# ML estimates for known or invented materials

## V3FeGe6AsO5 in P-1, (01-1) surface
ML-r2SCAN+U+rVV10 results
ionization potential (IP): 4.7 eV

## AuYOTe in Cmme, #67, (001)-oriented surface
ML-r²SCAN results
ionization potential (IP): 5.3 eV

## Li2BiSbS6 in Pnn2, (010) surface
ML-r²SCAN results
ionization potential (IP): 6.1 eV

## nickel aluminum oxide Ni5Al6O14 in Cmmm, #65, (131)-oriented surface
ML-r²SCAN results
ionization potential (IP): 5.3 eV

## cesium yttrium telluride CsYTe2 in R-3m, #166, (10-14)-oriented surface
ML-r2SCAN+rVV10 results
ionization potential (IP): 4.4 eV

## Ga3FrAs2Te2 in P-4m2, #115, (001)-oriented surface
ML-r2SCAN+rVV10 results
ionization potential (IP): 1.6 eV

## ordered Ge0.5Si0.5Se2 in I-4, #82, (100)-oriented surface
ML-r2SCAN+rVV10 results
ionization potential (IP): 5.9 eV

## BeCa2Si2O7 in P-3, #147, (0001)-oriented surface
ML-r²SCAN results
ionization potential (IP): 5.5 eV

## Cd9Cs6SiTe13 in R-3c, #167, (11-26)-oriented surface
ML-r²SCAN results
ionization potential (IP): 4.1 eV

## GeTa2O7 in Pnma, (210) surface
ML-r2SCAN+rVV10 results
ionization potential (IP): 7.6 eV

## potassium tin selenide K4Sn3Se8 in Ccce, #68, (110)-oriented surface
ML-r2SCAN+rVV10 results
ionization potential (IP): 4.8 eV

## RbBiO3 in R-3, (0001) surface
ML-r²SCAN results
ionization potential (IP): 4.4 eV

## TlMnBr4 in P21/c, (001) surface
ML-r2SCAN+rVV10 results
ionization potential (IP): 6.6 eV

## strontium iron ruthenium oxide Sr2FeRuO6 in P1, #1, (120)-oriented surface
ML-r²SCAN results
ionization potential (IP): 4.9 eV

## Cs2RbBr3 in P-3m1, (10-10) surface
ML-r2SCAN+rVV10 results
ionization potential (IP): 5.7 eV

## Ba2AuSb in Fm-3m, (110) surface
ML-r²SCAN results
ionization potential (IP): 3.2 eV

## potassium strontium oxide K2SrO2 in I4/mmm, #139, (110)-oriented surface
ML-r²SCAN results
ionization potential (IP): 2.7 eV

## ordered Ba0.5Ca0.5Br2 in Pbcm, #57, (100)-oriented surface
ML-r²SCAN results
ionization potential (IP): 7.2 eV

## barium phosphide BaP10 in Cmc21, #36, (100)-oriented surface
ML-r²SCAN results
ionization potential (IP): 4.9 eV

## sodium yttrium sulfate (NaY(SO4)2) in P-1, #2, (112)-oriented surface
ML-r²SCAN results
ionization potential (IP): 7.9 eV

## manganese uranate (MnUO4) in Imma, #74, (001)-oriented surface
ML-r2SCAN+U results
ionization potential (IP): 5.8 eV

## potassium samarium tin sulfide KSmSnS4 in P212121, #19, (100)-oriented surface
ML-r2SCAN+rVV10 results
remark: 4f levels left out
ionization potential (IP): 5.0 eV

## indium ruthenium sulfide In2RuS6 in P21/c, #14, (10-2)-oriented surface
ML-r2SCAN+rVV10 results
ionization potential (IP): 5.4 eV

## Ga3C2O2F11 in C2/c, #15, (100)-oriented surface
ML-r²SCAN results
ionization potential (IP): 8.8 eV